According to ML-DFT-r2SCAN, Ca2CuZn3Ge4 (P-4m2) has a formation energy per atom of -0.35 eV atom⁻¹.
According to ML-DFT-HSE06, PtP2O6 (C2) has a high-frequency dielectric constant ε∞ of 2.93.
According to ML-r2SCAN+rVV10, a film of Mg (0001) on rutile-type TiO2 (110) (remark: this method failed a lab check) has an ideal work of separation of 2.04 J/m2.
At the ML-DFT-r2SCAN level, AlF6KSr (P-1, No. 2) shows an average electron effective mass of 0.57 m₀.
At the ML model of the study of a defect (r2SCAN, against HSE06's band edges, with one trapped carrier's self-interaction removed) level, the point defect Ni(i) in O24P6Ti4V (R-3, No. 148) (remark: further charges may be stable) shows a defect formation energy (DFE) with EF at the center of the band gap, under defect-favoring growth conditions of 1.24 eV.
At the ML-r2SCAN+rVV10 with HSE06 band edges level, the AuIn2 (111)/WS2 monolayer junction (remark: this method failed a lab check) shows an electron Schottky barrier of 0.56 eV.
At the ML-r2SCAN+rVV10 with HSE06 band edges level, a film of Bi (0001) on NaLuS2 (0001) (remark: this method failed a lab check) shows an electron Schottky barrier of 2.60 eV.
At the ML model of a learned potential level, glassy silicon scandium titanium oxynitride (Ti/(Si+Sc+Ti) = 0.09, Sc/(Si+Sc+Ti) = 0.08, N/(N+O) = 0.28) shows a density of 2.65 g cm⁻³.